Estimates, from a fitted model

# ML-estimated linear thermal expansion coefficient [10⁻⁶ K⁻¹]; ML-estimated shear modulus [gigapascals]; ML-estimated θ_D [kelvin]
Zr2SN 8.5 105 509
Ir0.04Pt0.96 8.7 64 233
Mg14C5O24 11.5 67 693
Sn0.97Ge0.03Te 18.9 20.9 198
HfFe3SiSe7 12.8 23.6 225
Fe5B0.6P2.4 11.8 87 494
YbSnN 14.7 37.1 241
Ba2Bi2NiS6 14.9 23.2 220
TiHf0.96Zr0.04F6.5 0.3 33.7 335
Ca3Cr2In2Sn3O15 9.7 79 498
Zr2FeSe 10.4 61 333
Al2P3 6.9 55 520
InCuRh2 11.9 62 300
Sm4Co2Sn3 12.9 39.1 252
Ir0.95Zr0.05C 6.1 113 342
Sc13O2 (R-3m, No. 166) 11.5 41.2 396
Rb3Zn3FeF12 15.5 26.4 336
ZrIr2Au 8.0 113 313
TiPN3 7.8 111 742
Ca6ErBi3As2O17 10.8 34.0 337
MgTl2O2 16.5 18.1 184
ReP2 6.1 142 530
Sr1.98Ca0.02NiP2O8 12.1 40.6 452
Ta6Mo 6.8 75 274
CHf2Tl MAX phase 8.0 88 317
Zr3FeO 9.4 71 359
KFeZr2O6 7.6 64 495
AlInTe3 11.1 13.5 175
TlCuPtF5 18.6 13.1 176
AlZn3P3 9.5 46.0 390
Al6As 15.1 36.2 412
Ba5SiB2 16.9 10.5 146